Estimates for ideal, clean interfaces

- P4₂/mnm TaO₂ (110) on P4₂/mnm IrO₂ (110): ML-r²SCAN+rVV10 ideal work of separation 2.71 J/m2
- P6₃/mmc Ru (0001) on R3̄m KLaO₂ (0001): ML-r²SCAN+rVV10 (remark: this method failed a lab check: work of separation) ideal work of separation 0.57 J/m2
- Pm3̄n V₃Sb (100) on P6₃/mmc Ta₃AlC₂ (0001): ML-r²SCAN+rVV10 ideal work of separation 4.13 J/m2
- Ce (111)/Ga-ended Ti₂GaC (0001): ML-r²SCAN+rVV10 (remark: this method has passed no lab check, and failed one on pairs that react) ideal work of separation 2.83 J/m2
- P2₁/c Pt₅Se₄ (001) on F4̄3m InSb (100): ML-r²SCAN+rVV10 (remark: this method failed a lab check: work of separation) ideal work of separation 1 J/m2
- Im-3m W(110) on Pnnm RuAs2(010): ML-r²SCAN+rVV10 (remark: this method failed a lab check: work of separation) ideal work of separation 3.77 J/m2
- Pnma MoGe₂ (001) on Fm3̄m Ir (111): ML-r²SCAN+rVV10 ideal work of separation 4.27 J/m2
- P63/mmc Cr2AlC(10-10) on Pm-3m BaNbO3(110): ML-r²SCAN+rVV10 ideal work of separation 1.53 J/m2
- F-43m AlP(100) on I4mm BaSrTi2O6(100) [perovskite (110)]: ML-r²SCAN+rVV10 ideal work of separation 1.42 J/m2
- P4₂/n Zr₃Si (100) on Pnma Ba₃GeO (010): ML-r²SCAN+rVV10 (remark: this method failed a lab check: work of separation) ideal work of separation 1.44 J/m2
- Bi(0001) on B-ended VB2(0001) (aluminium diboride structure): ML-r²SCAN+rVV10 (remark: this method has passed no lab check, and failed one on pairs that react) ideal work of separation 0.9 J/m2
- C2/m HgCdO₂ (100) on Cmcm CaSO₄ (100): ML-r²SCAN+rVV10 ideal work of separation 0.81 J/m2
- F4̄3m BN (110) on Fm3̄m K₂O (110): ML-r²SCAN+rVV10 ideal work of separation 0.72 J/m2
- I4/m Ti₅Te₄ (100) on P6₃/mmc InGaO₃ (0001): ML-r²SCAN+rVV10 (remark: this method failed a lab check: work of separation) ideal work of separation 0.94 J/m2
- C2/m Nb2Se(100) on P63/mmc Ti3Al(10-10): ML-r²SCAN+rVV10 ideal work of separation 2.88 J/m2
- P2₁3 PdGa (100) on Fm3̄m SrO (100): ML-r²SCAN+rVV10 (remark: this method failed a lab check: work of separation) ideal work of separation 0.86 J/m2
- P4₂/mnm RuO₂ (101) on I4/mmm KAgO (110): ML-r²SCAN+rVV10 (remark: this method failed a lab check: work of separation) ideal work of separation 0.88 J/m2
- I4/mcm W₅Si₃ (100) on Cmc2₁ Ge₂ON₂ (010): ML-r²SCAN+rVV10 (remark: this method failed a lab check: work of separation) ideal work of separation 2.73 J/m2
- P6/mmm ScB₂ (112̄0) on I4/mmm Pt₂Si (112): ML-r²SCAN+rVV10 ideal work of separation 3.83 J/m2
- Fm-3m Rb2Se(110) on Pm-3m SrZrO3(110): ML-r²SCAN+rVV10 ideal work of separation 0.83 J/m2
- Im3̄m Nb (110) on C2/c LaNbO₄ (010): ML-r²SCAN+rVV10 (remark: this method failed a lab check: work of separation) ideal work of separation 1.53 J/m2
- Pnma CoB (110) on Fd3̄m Fe₃O₄ (100): ML-r²SCAN+rVV10 ideal work of separation 2.51 J/m2
- Pmmn CrSBr (001) on I4/mmm Bi₂O₂Se (103): ML-r²SCAN+rVV10 ideal work of separation 0.24 J/m2
- Fm3̄m YP (100) on P6/mmm YCu₅ (101̄0): ML-r²SCAN+rVV10 ideal work of separation 1.59 J/m2